Machine-learning estimates, not calculations

[ML-estimated r2SCAN+rVV10] Fm-3m PbSe(111) on P21/c XeF3(10-1): work of interfacial separation = 1.5 J m-2
[ML-estimated r2SCAN+rVV10] ZrNi3(10-10) on a TiGe2(010) substrate: work of interfacial separation = 3.4 J m-2
[ML-estimated r2SCAN+rVV10] YSi(001) on an YPt3(111) substrate: work of interfacial separation = 2.9 J m-2
[ML-estimated r2SCAN+rVV10] Ni3Sn4(001) on a Sr3Sn2O7(100) substrate (remark: this method failed a lab check: work of separation): work of interfacial separation = 0.8 J m-2
[ML-estimated r2SCAN+rVV10] Cs(100) on a Pt(100) substrate: work of interfacial separation = 1.9 J m-2
[ML-estimated r2SCAN+rVV10] Ti2AlN(0001) on a Ti3AlN(110) substrate: work of interfacial separation = 4 J m-2
[ML-estimated r2SCAN+rVV10] Sr2GeSe4(010) on a GeS(001) substrate: work of interfacial separation = 0.5 J m-2
[ML-estimated r2SCAN+rVV10] K(100) on a triclinic HfZrO4(001) [baddeleyite (001)] substrate (remark: this method failed a lab check: work of separation): work of interfacial separation = 0.7 J m-2
[ML-estimated r2SCAN+rVV10] tetragonal MoO2(100) on an AgAlTe2(110) substrate (remark: this method failed a lab check: work of separation): work of interfacial separation = 0.4 J m-2
[ML-estimated r2SCAN+rVV10] R-3c TeO3(0001) on P212121 ZnO2H2(010): work of interfacial separation = 1.6 J m-2
[ML-estimated r2SCAN+rVV10] Nb2C(011) on a Cu2ZnSnSe4(100) substrate (remark: this method failed a lab check: work of separation): work of interfacial separation = 2.7 J m-2
[ML-estimated r2SCAN+rVV10] TaB(010) on a Sc2Si2O7(110) substrate (remark: this method failed a lab check: work of separation): work of interfacial separation = 2.5 J m-2
[ML-estimated r2SCAN+rVV10] Fe3O4(110) on a TiB2(10-11) substrate: work of interfacial separation = 3.2 J m-2
[ML-estimated r2SCAN+rVV10] rhombohedral Al2O3(0001) on a ThO2(111) substrate: work of interfacial separation = 1.4 J m-2
[ML-estimated r2SCAN+rVV10] HoMg(100) on a BaO(100) substrate (remark: this method failed a lab check: work of separation): work of interfacial separation = 1.7 J m-2
[ML-estimated r2SCAN+rVV10] Fm-3m Ir(111) on Pm-3m YPd3(111): work of interfacial separation = 3.9 J m-2